Estimates from a network trained on simulations for real and hypothetical materials.

When ZnFr₂Br₄ [P2₁/m, No. 11] is calculated with ML-r2SCANh, the heat of formation is -1.7 eV/atom. We ran ML-r2SCAN+rVV10 on Sr₃Te₂S [P3̄m1, No. 164] and found that its heat of formation is -2.2 eV/atom. When c-BN (001) covered by MnNi₃ is calculated with ML-r2SCAN meta-GGA, the specific interfacial energy is 4.6 J/m2. When the (011̄5) face of Hf₅La₅N₈ [R32, No. 155] is calculated with ML-r2SCAN meta-GGA, the E_surf is 1.4 J/m2. When bilayer Li₃TeO₃(OH) is calculated with ML-r2SCAN+rVV10 (remark: this method failed a lab check), the work of separation is 0.29 J/m2. When Gd₂SO₇ [P6₃cm, No. 185] is calculated with ML-HSE06 hybrid DFT (remark: without LO-TO splitting), the top zone-centre optical mode is 1203 cm-1. We ran ML-r2SCAN+rVV10 on K(110) on ZrSiO4(100) (zircon structure) (remark: this method failed a lab check) and found that its work of separation is 0.6 J/m2. When V_{In}⁰ in In₂Ba [P6/mmm, No. 191] (In-rich) is calculated with ML-r2SCAN meta-GGA, the E_form is 1.4 eV.